Estimated by a model fitted to DFT

Calculations on HfN (100)/PtS (101) with ML-predicted r²SCAN+rVV10 (remark: this method failed a lab check: work of separation) yield a work of separation of 2.66 J m-2.
Calculations on VH2 (111)/PdCu3 (110) with ML-predicted r²SCAN+rVV10 yield a work of separation of 2.57 J m-2.
Calculations on TaN (11-20) (P-62m)/LaPd3 (100) with ML-predicted r²SCAN+rVV10 yield a work of separation of 2.59 J m-2.
Calculations on Be (0001)/Ca2Si (100) with ML-predicted r²SCAN+rVV10 (remark: this method failed a lab check: work of separation) yield a work of separation of 1.28 J m-2.
With ML-predicted r²SCAN+rVV10, we obtain for Pnma Ru2Si(010) on Fd-3m Gd2Ti2O7(110) (remark: this method failed a lab check: work of separation) a work of separation of 1.06 J m-2.
Calculations on ZrSiS (001)/Na (100) with ML-predicted r²SCAN+rVV10 yield a work of separation of 0.75 J m-2.
With ML-predicted r²SCAN+rVV10, we obtain for Ta5Si3 (110)/Sr2SnS4 (010) (remark: this method failed a lab check: work of separation) a work of separation of 2.1 J m-2.
Calculations on VNi3 (001)/HfSi2 (010) with ML-predicted r²SCAN+rVV10 yield a work of separation of 5.95 J m-2.
Calculations on ScGe (001)/hexagonal GaN (10-10) with ML-predicted r²SCAN+rVV10 (remark: this method failed a lab check: work of separation) yield a work of separation of 2.07 J m-2.
With ML-predicted r²SCAN+rVV10, we obtain for Pm-3m MgPd(110) on Pbcm TlF(100) (remark: this method failed a lab check: work of separation) a work of separation of 0.72 J m-2.
Calculations on SrSe (100)/Mg3Sb2 (10-11) with ML-predicted r²SCAN+rVV10 yield a work of separation of 0.69 J m-2.
Calculations on Cu (100)/Ni2Si (101) with ML-predicted r²SCAN+rVV10 yield a work of separation of 3.5 J m-2.
With ML-predicted r²SCAN+rVV10, we obtain for ZnTe (110)/cubic CsPbBr3 (110) a work of separation of 0.31 J m-2.
With ML-predicted r²SCAN+rVV10, we obtain for ThNi2 (0001)/CuAl2 (110) a work of separation of 4.16 J m-2.
With ML-predicted r²SCAN+rVV10, we obtain for Fm-3m LiI(100) on P63/mmc WSe2(0001) a work of separation of 0.26 J m-2.
With ML-predicted r²SCAN+rVV10, we obtain for YB6 (111)/MgPdF6 (0001) (remark: this method failed a lab check: work of separation) a work of separation of 3.8 J m-2.